| compound | space group | functional | result |
|---|---|---|---|
| Ag$_6$MoRa$_3$ | No. 87 | ML-DFT-r2SCAN | plasma frequency 2.08 eV |
| ZnAuAg$_2$ | No. 59 | ML-DFT-r2SCAN | plasma frequency 7.94 eV |
| Sc12Fe6Bi | Pmc21 | ML-DFT-r2SCAN | plasma frequency 1.24 eV |
| SnRu$_6$Sc$_5$ | No. 65 | ML-DFT-r2SCAN | plasma frequency 4.86 eV |
| CaPtTi$_2$ | No. 123 | ML-DFT-r2SCAN | plasma frequency 3.27 eV |
| VNb2Sn | Ama2 | ML-DFT-r2SCAN | plasma energy ħω_p (r2SCAN) 2.45 eV |
| La2Rh3AlSi4 | P-4m2 | ML-DFT-r2SCAN | plasma frequency 4.18 eV |
| Sn$_2$Co$_2$Y | No. 11 | ML-DFT-r2SCAN | plasma frequency 2.39 eV |